Properties predicted by machine learning for possibly hypothetical materials (not first-principles results):

ML-r²SCAN run on triclinic ZrSnLaO₆ (space group P1, No. 1) finished: average electron effective mass = 7.2 mₑ
ML-r2SCAN+rVV10 run on Ba4Pt (space group Cmce) finished: modulus of rigidity = 6.4 GPa
ML-r²SCAN run on NiP–SiGe(110) interface finished: interfacial energy = 1.06 J m-2
ML-r2SCAN+rVV10 with HSE06 band edges run on CuAu(101) on LiYF₄(101) finished: n-type barrier height = 4.54 eV
ML-r²SCAN run on crystalline Be₃Co deposited on HfO₂, interfacial oxygen 7 nm⁻² (remark: a learned potential made the glass) finished: unrelaxed interfacial separation energy per unit area = 3.50 J m-2
ML-r2SCAN+rVV10 with HSE06 band edges run on V(110) on ScN(001) finished: n-type barrier height = -0.48 eV
ML-r²SCAN run on B3 CaO, neutral oxygen vacancy (V_O), O-rich finished: E_form = 6.65 eV
ML-r2SCAN with HSE06 band edges run on monoclinic Zr₃Ca₂O₈ (space group C2/m, No. 12), niobium substitutional on zirconium (Nb_Zr) (remark: further charges may be stable) finished: donor level (+/0) above Ev = 4.09 eV
ML-r2SCAN with HSE06 band edges run on VN–GaN(0001) interface (remark: this method failed a lab check) finished: n-type barrier height = 1.01 eV
ML-r²SCAN run on (101)-oriented calcium ferrite-type Sc₂SrO₄ surface finished: surface energy per unit area = 1.46 J m-2
ML-r²SCAN run on amorphous Ti₀.₆₆Zr₀.₃₄Ox (remark: a learned potential made the glass) finished: static dielectric constant ε0 = 28.5
ML-r2SCAN+rVV10 run on amorphous Se₀.₇₂Ag₀.₂₈ (remark: a learned potential made the glass) finished: density = 5.86 g cm⁻³
ML-r2SCAN+U and HSE06 run on triclinic UCoBa₂O₆ (space group P1̄, No. 2) finished: high-frequency dielectric constant = 4.39
ML-r2SCAN with HSE06 band edges run on Ag6Mo10O33 (space group P-1), interstitial H (remark: further charges may be stable) finished: donor level (+/0) above Ev = 2.15 eV
an ML model of a dielectric-dependent hybrid with spin–orbit coupling run on junction between β-AlGaO₃ and β-Al₀.₇₅Ga₁.₂₅O₃, coherently strained to (010)-oriented β-Al₀.₂₅In₀.₂₅Ga₁.₅O₃ (remark: this method failed a lab check) finished: barrier height for holes going from β-AlGaO₃ to β-Al₀.₇₅Ga₁.₂₅O₃ = -0.03 eV
ML-r2SCAN+rVV10 run on amorphous Hf₀.₇₇Ge₀.₂₃Ox (remark: a learned potential made the glass) finished: density = 8.25 g cm⁻³
ML-HSE06+D3 run on orthorhombic CuGd₂KSe₄ (space group Cmcm, No. 63) finished: formation enthalpy = -1.73 eV atom⁻¹
ML-evGW0 run on tetragonal Ga₂MgNa₂BaSe₆ (space group I4̄2d, No. 122) finished: predicted band-gap energy = 3.91 eV
ML-r²SCAN run on triclinic CuSi₂₁SbP₂Se₁₂ (space group P1̄, No. 2) finished: predicted band-gap energy = 0.70 eV
ML-HSE run on orthorhombic Sr₃As₄ (space group Fdd2, No. 43), boron substitutional on arsenic (B_As) (remark: further charges may be stable) finished: acceptor level (0/-) above Ev = 0.97 eV
ML-r²SCAN run on Y12MnAl2Si12Ni9Pt3 (space group P-6m2) finished: modulus of rigidity = 63 GPa
ML-r²SCAN run on (101̄4)-oriented rhombohedral GaRhO₃ surface (space group R3̄c, No. 167) finished: ionization potential (IP) = 5.76 eV
ML-r²SCAN run on monoclinic Ir₉Sc₃Ba₁₁O₃₅ (space group C2, No. 5), neutral barium vacancy (V_Ba), Ba-rich finished: E_form = 7.01 eV
ML-r²SCAN run on B4Mo3Rh3Pb2 (space group Pnma) finished: modulus of rigidity = 56 GPa
ML-HSE run on monoclinic GaCrO₄H₂ (space group C2/m, No. 12) finished: predicted band-gap energy = 4.68 eV
ML-r2SCAN+U run on orthorhombic CrAuCuO₅ (space group Pbcm, No. 57) finished: modulus of rigidity = 21.8 GPa
ML-r2SCAN+rVV10 run on amorphous Ga₀.₄₄Si₀.₃₇Y₀.₁In₀.₀₉O₁.₆₉ (remark: a learned potential made the glass) finished: density = 4.16 g cm⁻³
ML-r2SCAN+rVV10 with HSE06 band edges run on orthorhombic BaPdS₂(010)/orthorhombic SiSe₂(110) stack finished: barrier height for holes going from BaPdS₂ to SiSe₂ = 1.62 eV
ML-r²SCAN run on La3Cu3Au (space group Imm2), neutral La vacancy, La-rich finished: E_form = 2.21 eV
ML-r²SCAN run on (112)-oriented tetragonal BeMgS₂ surface (space group P4̄m2, No. 115) finished: ionization potential (IP) = 6.53 eV
ML-r2SCAN+rVV10 run on orthorhombic Cu₃PSe₄(010) grown on cubic GaSb(111)A (remark: this method failed a lab check) finished: work per unit area to separate the interface into two free surfaces = 0.65 J m-2
ML-r2SCAN+rVV10 run on amorphous Hf₀.₅₃Mg₀.₃₁P₀.₁₆O₁.₇₇ (remark: a learned potential made the glass) finished: density = 6.71 g cm⁻³